Approximate values: calculated results with some random noise added.

Entry for a N atom occupying a Se lattice site adjacent to a P atom occupying a Se lattice site in 2H-Se2W: approximate HSE06 binding energy (positive if they attract) (N_Se(0) + P_Se(0) → N_Se–P_Se(0)) = 0.05 eV.
Q: What is the approximate r2SCAN binding energy (positive if they attract) (Hf_Al(+1) + O_i(+1) → Hf_Al–O_i(+2)) for a Hf atom occupying an Al lattice site adjacent to interstitial O in corundum (Al2O3)? A: about 0.0 eV.
For an O monovacancy adjacent to an O monovacancy in hexagonal La2O3 (#164) (remark: v_O–v_O(+4) may not be converged), the binding energy (positive if they attract) (v_O(+2) + v_O(+2) → v_O–v_O(+4)) expected from approximate PBE0 is -1.11 eV.
With exchange and correlation described by approximate HSE06, the binding energy (positive if they attract) (Fermi level at the conduction band's bottom) for a Ge atom occupying a Zr lattice site adjacent to a Ti atom occupying a Zr lattice site in baddeleyite (O2Zr) is about -0.8 eV.
Q: What is the approximate r2SCAN binding energy (positive if they attract) (Ti_Hf(-2) + v_O(-2) → Ti_Hf–v_O(-4)) for a Ti atom occupying a Hf lattice site adjacent to an O monovacancy in HfO2 (#29)? A: 0.1 eV.
Based on approximate PBE0, the binding energy (positive if they attract) (C_B(+1) + Mg_B(-1) → C_B–Mg_B(0)) for a C atom occupying a B lattice site adjacent to a Mg atom occupying a B lattice site in BN (#216) is estimated at about 0.83 eV.
